Surrogate-model predictions

According to ML-r2SCAN+rVV10, Fm-3m NbC(100) on P4/mmm NbIr(100) has a work of interfacial separation of 3.36 J/m^2.

According to ML-r2SCAN+rVV10, hexagonal Tc(0001) with a tetragonal TaO2(110) overlayer has a work of interfacial separation of 2.43 J/m^2.

According to ML-r2SCAN+rVV10, trigonal CaMg2N2(0001) with a hexagonal Ru(0001) overlayer (remark: this method failed a lab check: work of separation) has a work of interfacial separation of 1.52 J/m^2.

According to ML-r2SCAN+rVV10, face-centered cubic Au(110) with a TiAl3-type NbGa3(001) overlayer has a work of interfacial separation of 2.52 J/m^2.

According to ML-r2SCAN+rVV10, monoclinic ZrSe3(001) with a tetragonal Cr5B3(101) overlayer (remark: this method failed a lab check: work of separation) has a work of interfacial separation of 2.4 J/m^2.

According to ML-r2SCAN+rVV10, columbite-type CaNb2O6(010) with a L12 VRh3(110) overlayer (remark: this method failed a lab check: work of separation) has a work of interfacial separation of 1.99 J/m^2.

According to ML-r2SCAN+rVV10, Fd-3m LaPt2(100) on Pnma Ru2Si(010) has a work of interfacial separation of 3.13 J/m^2.

According to ML-r2SCAN+rVV10, cubic TiW(100) [bcc (100)] with a hexagonal Ti2InN(0001) overlayer has a work of interfacial separation of 3.83 J/m^2.

According to ML-r2SCAN+rVV10, I4/m Ti5Te4(110) on Pnma Ca2Ge(001) (remark: this method failed a lab check: work of separation) has a work of interfacial separation of 0.78 J/m^2.

According to ML-r2SCAN+rVV10, Im-3m W(110) on Pnma CsPbBr3(010) (remark: this method failed a lab check: work of separation) has a work of interfacial separation of 1.26 J/m^2.

At the ML-r2SCAN+rVV10 level, cubic PbS(100) with a cubic InP(110) overlayer shows a work of interfacial separation of 0.4 J/m^2.

At the ML-r2SCAN+rVV10 level, body-centered cubic K(110) with a hexagonal Co(0001) overlayer shows a work of interfacial separation of 1.07 J/m^2.

At the ML-r2SCAN+rVV10 level, face-centered cubic Pd(111) with a CsCl-type ErMg(100) overlayer shows a work of interfacial separation of 4.48 J/m^2.

According to ML-r2SCAN+rVV10, rhombohedral RbLuS2(0001) with an α-CaF2(111) overlayer has a work of interfacial separation of 0.19 J/m^2.

At the ML-r2SCAN+rVV10 level, trigonal BeF2(10-10) with a ζ-Fe2N-type W2C(111) overlayer (remark: this method failed a lab check: work of separation) shows a work of interfacial separation of 1.07 J/m^2.

At the ML-r2SCAN+rVV10 level, hexagonal MnTe(0001) with a hexagonal Mg(0001) overlayer (remark: this method failed a lab check: work of separation) shows a work of interfacial separation of 0.72 J/m^2.